1. LuS2 (P4/nmm, tetragonal): ML-r²SCAN magnetization M 0.00 μB/atom
2. Mg2RhPt (Fm-3m, cubic): ML-r²SCAN CIELAB lightness L* 83
3. Rb2AgBP2 (C2/m, monoclinic): ML-r²SCAN+rVV10 energy of the next conduction band above the lowest one 0.3 eV
4. K3FrNbO3F3 (Amm2, orthorhombic): ML-r²SCAN+rVV10 calculated density 4.3 g cm⁻³
5. Na2TeO3 (disodium tellurite) (P-1, triclinic): ML-r²SCAN vib. free energy (200 K) 37 meV atom⁻¹
6. MgHfZn3 (Cmcm, orthorhombic): ML-r²SCAN rms electron group velocity at E_F 5.1 ×10⁵ m/s
7. C6H4S2Se7 (P21, monoclinic): ML-r²SCAN r2SCAN gap without SOC 1.5 eV
8. InP/In0.5Al0.5As0.875Sb0.125 on InAs(001): ML-HSE06+SOC estimated E_g(InP) 1.0 eV
9. V12CN3 (P312, trigonal): ML-r²SCAN electronic density of states at the Fermi level N(E_F) 0.7 per eV per atom
10. Ba4Ga2O7 (P21/c, monoclinic), substitutional lanthanum impurity at the barium site, in the growth environment that most promotes this defect: ML-r²SCAN with HSE06 band edges (remark: further charges may be stable) defect formation energy of the +1 charge state for E_F at the valence band edge -3.3 eV
11. BaSc4Re5 (P4/mmm, tetragonal): ML-r²SCAN stiffness matrix element C11 221 GPa
12. PdAg2Zn (R-3m): ML-r²SCAN plasmonic FOM (−Re ε/Im ε) at 633 nm 1.5
13. BaV2O6 (barium metavanadate) (C2/m, monoclinic): ML-r²SCAN estimated V(dE_g/dV) 0.0 eV
14. LiEuCd2SbAu (C2/m, monoclinic): ML-r²SCAN ratio of absorption cross-section to particle volume for a small sphere suspended in water at wavelengths of 400 to 700 nm 12 μm²/μm³
15. Pt2ZrO6 (P42/mnm, tetragonal): ML-r²SCAN E_ZPE 72 meV atom⁻¹
16. ZnGaAsS (R3m): ML-r²SCAN Fröhlich α (holes) 0.4